Surrogate-model predictions

At the estimated HSE06 hybrid DFT level, a gallium self-interstitial neighboring interstitial cobalt in monoclinic Ga2O3 (remark: shallow levels aren't counted) shows a (5+/4+) defect level above the top of the valence band of 1.87 eV.
According to surrogate HSE06 hybrid DFT, interstitial chromium neighboring hafnium-site tantalum in HfO2 in #29 (remark: shallow levels aren't counted) has a (4+/3+) defect level below the bottom of the conduction band of 4.23 eV.
At the estimated r2SCAN meta-GGA level, diffusion of zinc-site molybdenum via zinc vacancies in ZnO in #186 (wurtzite, -1 charge state) shows a migration barrier of 1.46 eV.
At the estimated HSE06 hybrid DFT level, Mg on Ge's site next to interstitial Ni in alpha-quartz GeO2 in P3121 (remark: shallow levels aren't counted) shows a (0/-) defect level above the top of the valence band of 3.86 eV.
According to ML-predicted HSE06 hybrid DFT, interstitial cobalt neighboring oxygen-site fluorine in sapphire (Al2O3) (remark: shallow levels aren't counted) has a (4+/3+) defect level above the top of the valence band of 0.56 eV.
At the estimated HSE06 hybrid DFT level, interstitial fluorine neighboring gallium-site zirconium in InGaZnO4 in #10 (chemically ordered alloy) shows a binding energy (energy cost of separating the pair) for Zr_Ga^+ + F_i^- ⇌ (Zr_Ga-F_i)^0 of 0.81 eV.
According to estimated HSE06 hybrid DFT, interstitial sodium neighboring oxygen-site chlorine in monoclinic ZrO2 has a binding energy (energy cost of separating the pair) for Fermi level at the conduction band minimum of 0.38 eV.
At the surrogate HSE06 hybrid DFT level, Fe on Al's site next to Lu on Al's site in wurtzite AlN in P63mc (remark: shallow levels aren't counted) shows a (+/0) defect level above the top of the valence band of 0.52 eV.
At the ML-estimated HSE06 hybrid DFT level, oxygen-site silicon neighboring beryllium-site silicon in wurtzite BeO (remark: shallow levels aren't counted) shows a (2-/4-) defect level above the top of the valence band of 9.2 eV.
According to ML-HSE06 hybrid DFT, interstitial sodium neighboring an oxygen vacancy defect in α-quartz SiO2 in #154 (remark: shallow levels aren't counted) has a (+/0) defect level above the top of the valence band of 6.03 eV.
At the ML-predicted HSE06 hybrid DFT level, interstitial iron neighboring sulfur-site oxygen in 2H-MoS2 shows a binding energy (energy cost of separating the pair) for O_S^0 + Fe_i^2+ ⇌ (O_S-Fe_i)^2+ of 0.11 eV.
At the ML-estimated HSE06 hybrid DFT level, Si on N's site next to interstitial F in wurtzite GaN in P63mc shows a binding energy (energy cost of separating the pair) for Si_N^3+ + F_i^+ + h⁺ ⇌ (Si_N-F_i)^5+ of 3.55 eV.